Formula & Symmetry & Case & Functional & Remark & (0/−) charge transition level above the VBM [eV] \\
\hline
AgInTeS & Cc & v$_\text{S}$ defect & ML-DD-RSH-CAM & further charges may be stable & 1.30 \\
Ca2GeSiN4 & I-4 & Al on Si's site & ML-HSE06 hybrid DFT & further charges may be stable & 0.61 \\
LiSi$_2$N$_3$ & Cmc2$_1$ & Re$_\text{N}$ defect & ML-r2SCAN with HSE06 band edges & further charges may be stable & 4.03 \\
BaSnS$_3$ & Pnma & tin-site vanadium & ML-HSE06 hybrid DFT & further charges may be stable & 0.84 \\